{"compound": "ZrTa4Mn5", "space_group": "P4/mmm", "system": "(112) surface", "method": "ML-RPBE", "E_ads of CO (RPBE) [eV]": -2.29}
{"compound": "AgGe3As3Se4", "space_group": "P-1", "system": "(10-1) surface plane", "method": "ML-RPBE", "nitrogen adsorption energy calculated with the RPBE functional [eV]": 1.43}
{"compound": "Zr3CAs2", "space_group": "P-3m1", "system": "(10-13) surface plane", "method": "ML-r²SCAN", "oxygen adsorption energy calculated with the r²SCAN functional [eV]": -1.86}
{"compound": "Pt3Tb2Ge5", "space_group": "Cmc21", "system": "(010) surface plane", "method": "ML-RPBE", "hydrogen adsorption energy calculated with the RPBE functional [eV]": 0.02}
{"compound": "ZrSiS4", "space_group": "Cmc21", "system": "(010) surface plane", "method": "ML-RPBE", "oxygen adsorption energy calculated with the RPBE functional [eV]": 1.88}
{"compound": "Bi7Ag21Se19S2", "space_group": "P6mm", "system": "(10-10) surface plane", "method": "ML-RPBE", "nitrogen adsorption energy calculated with the RPBE functional [eV]": 2.26}
{"compound": "Y2SiTe4", "space_group": "R-3m", "system": "(0001) surface plane", "method": "an ML model of the study of adsorption in HSE06+D4 (starting from r2SCAN+rVV10's structures)", "oxygen adsorption energy E_ads at the HSE06-D4 level [eV]": 1.66}
{"compound": "Ba2MnO4", "space_group": "I4/mmm", "system": "(001) surface", "method": "ML-r²SCAN", "ΔE_ads(CO) at the r²SCAN level [eV]": -0.76}